B1 Ba1 Cl1 Mg1 O3 [P-6] by ML-r2SCAN => highest transverse thin-film piezoelectric coefficient e$_{31}$,f 0.313 C/m²
Ni2 O6 Pd1 Sn1 [P1] by ML-r2SCAN+U and HSE06 => highest transverse thin-film piezoelectric coefficient e$_{31}$,f 0.81 C/m²
FeCr2OS3 [Cm] by ML-r2SCAN+U and HSE06 => highest transverse thin-film piezoelectric coefficient e$_{31}$,f 0.48 C/m²
Mg2NbMoO6 [P1] by ML-r2SCAN+U and HSE06 => highest transverse thin-film piezoelectric coefficient e$_{31}$,f 1.28 C/m²
ScSb3Te6 [C2] by ML-r2SCAN => highest transverse thin-film piezoelectric coefficient e$_{31}$,f 1.02 C/m²
In1 P1 S2 Se5 [C2] by ML-r2SCAN+rVV10 and r2SCAN => highest transverse thin-film piezoelectric coefficient e$_{31}$,f 0.199 C/m²
NaCaZnFe2F11 [P21212] by ML-r2SCAN+U and HSE06 => highest transverse thin-film piezoelectric coefficient e$_{31}$,f 0.0331 C/m²
Mg1 O6 Ta2 [P321] by ML-r2SCAN => highest transverse thin-film piezoelectric coefficient e$_{31}$,f 0.51 C/m²
Fe3 Hg1 Te4 [I-42m] by ML-r2SCAN+rVV10 and r2SCAN => highest transverse thin-film piezoelectric coefficient e$_{31}$,f 0.109 C/m²
Bi2 S1 Se2 [R3m] by ML-r2SCAN+rVV10 and r2SCAN => highest transverse thin-film piezoelectric coefficient e$_{31}$,f 0.55 C/m²
B7 Cd3 I1 O13 [F-43c] by ML-r2SCAN+U and HSE06 => highest transverse thin-film piezoelectric coefficient e$_{31}$,f 0.72 C/m²
O4 P1 Pr1 [P3$_1$21] by ML-r2SCAN => highest transverse thin-film piezoelectric coefficient e$_{31}$,f 0.254 C/m²
Ag2 Ga1 S4 Sc1 [I-4] by ML-r2SCAN+rVV10 and r2SCAN => highest transverse thin-film piezoelectric coefficient e$_{31}$,f 0.36 C/m²
Ca4Nb6O19 [I23] by ML-r2SCAN => highest transverse thin-film piezoelectric coefficient e$_{31}$,f 2.36 C/m²
Hf2 Pd4 Sb4 Ti1 [I-42m] by ML-r2SCAN => highest transverse thin-film piezoelectric coefficient e$_{31}$,f 0.051 C/m²
Ba1 Ga1 In1 S3 Se1 [P1] by ML-r2SCAN => highest transverse thin-film piezoelectric coefficient e$_{31}$,f 0.340 C/m²
Ca1 O9 Si4 [C2] by ML-r2SCAN => highest transverse thin-film piezoelectric coefficient e$_{31}$,f 0.52 C/m²
C12H22RaO14 [C2] by ML-r2SCAN+rVV10 and r2SCAN => highest transverse thin-film piezoelectric coefficient e$_{31}$,f 0.178 C/m²
SnH$_5$C$_2$PO$_3$ [Cc] by ML-r2SCAN+rVV10 and r2SCAN => highest transverse thin-film piezoelectric coefficient e$_{31}$,f 0.213 C/m²
O7 Te1 W1 Zn2 [P2$_1$] by ML-r2SCAN => highest transverse thin-film piezoelectric coefficient e$_{31}$,f 0.42 C/m²
Cu1 Ga1 Ge1 S4 [I-4] by ML-r2SCAN+rVV10 and r2SCAN => highest transverse thin-film piezoelectric coefficient e$_{31}$,f 0.150 C/m²
Mg3In2S6 [R3] by ML-r2SCAN => highest transverse thin-film piezoelectric coefficient e$_{31}$,f 0.37 C/m²
Cu1 I2 Na1 [P3m1] by ML-r2SCAN => highest transverse thin-film piezoelectric coefficient e$_{31}$,f 0.181 C/m²
ordered BaMgZr$_{1.5}$Ti$_{0.5}$O$_6$ [P2$_1$] by ML-r2SCAN => highest transverse thin-film piezoelectric coefficient e$_{31}$,f 0.77 C/m²
As1 Ca2 N3 [Cmc2$_1$] by ML-r2SCAN => highest transverse thin-film piezoelectric coefficient e$_{31}$,f 1.71 C/m²
Cd3 Ga2 S6 [R3] by ML-r2SCAN => highest transverse thin-film piezoelectric coefficient e$_{31}$,f 0.303 C/m²
Co1 F7 Sn1 [P2$_1$] by ML-r2SCAN => highest transverse thin-film piezoelectric coefficient e$_{31}$,f 0.189 C/m²
Bi3 C7 Cl3 Co2 N7 [Cm] by ML-r2SCAN+U => highest transverse thin-film piezoelectric coefficient e$_{31}$,f 0.326 C/m²
Al1 In1 S5 Sr2 [Cmc2$_1$] by ML-r2SCAN => highest transverse thin-film piezoelectric coefficient e$_{31}$,f 0.37 C/m²
B1 F1 K1 O4 Sb1 [Cc] by ML-r2SCAN => highest transverse thin-film piezoelectric coefficient e$_{31}$,f 0.289 C/m²
ordered MgTe$_{0.75}$S$_{0.25}$ [P-4m2] by ML-r2SCAN+rVV10 and r2SCAN => highest transverse thin-film piezoelectric coefficient e$_{31}$,f 0.212 C/m²
Ca4 O9 V2 [P2$_1$] by ML-r2SCAN => highest transverse thin-film piezoelectric coefficient e$_{31}$,f 0.40 C/m²